Estimates for ideal, clean interfaces

orthorhombic TaNi3(010)/trigonal SrMg2As2(10-11) interface | ML-r2SCAN+rVV10 (remark: this method failed a lab check: work of separation) | ideal work of separation (W_sep): 2.1 J m-2
Pm-3m TiRu(100) on P6/mmm CoSn(10-10) | ML-r2SCAN+rVV10 | ideal work of separation (W_sep): 3.82 J m-2
orthorhombic BiCuS2(001)/tetragonal MgGeP2(001) interface | ML-r2SCAN+rVV10 | ideal work of separation (W_sep): 0.92 J m-2
cubic DyH2(111)/tetragonal Ba2PbO4(001) interface | ML-r2SCAN+rVV10 (remark: this method failed a lab check: work of separation) | ideal work of separation (W_sep): 1.83 J m-2